crystal & space group & system & method & remark & result \\
\hline
amorphous Al$_{0.62}$Si$_{0.38}$O$_{0.404}$N$_{0.858}$ & - & - & ML-r²SCAN+rVV10 & a learned potential made the glass & modulus of elasticity in tension 211 GPa \\
amorphous Si$_{61}$La$_{39}$ & - & - & ML-r²SCAN+rVV10 & a learned potential made the glass & modulus of elasticity in tension 66 GPa \\
CuZnF4 & C2/c & - & ML-r²SCAN & - & enthalpy of formation -2.17 eV atom⁻¹ \\
ScIr/GaN(10-10) & - & - & ML-r²SCAN with HSE06 band edges & this method failed a lab check & E$_c$ − E$_F$ at the interface 0.65 eV \\
Sr$_2$CaV$_2$O$_8$ & R-3m & - & ML-r²SCAN & - & electron band mass 2.53 m₀ \\
amorphous 41.3La$_2$O$_3$-55.1SiO$_2$-3.6Y$_2$O$_3$ (mol%) & - & - & an ML model of a learned potential & - & density 5.00 g/cc \\
amorphous SiO2/HfO2 with an oxide layer of 75% Rb and 25% Ta & - & - & ML-r²SCAN & a learned potential made the glass; this method failed a lab check; the HfO2 is largely crystalline & V$_{th}$ shift -1.589 V \\
W$_2$BiLaO$_9$ & C2/c & - & ML-HSE & - & predicted bandgap 4.89 eV \\
amorphous Zr76Si24 oxide & - & - & ML-r²SCAN+rVV10 & a learned potential made the glass & modulus of elasticity in tension 119 GPa \\
Y5S6 & P-31c & neutral S vacancy, S-rich & ML-r²SCAN & - & E$_{form}$ 4.84 eV \\
Nb4Ta2Au3C3 & I-42m & - & ML-r²SCAN & - & predicted bandgap 0.00 eV \\
Ni$_6$Ga$_{13}$MgLa$_5$ & Pm & - & ML-r²SCAN & - & bulk modulus B 88 GPa \\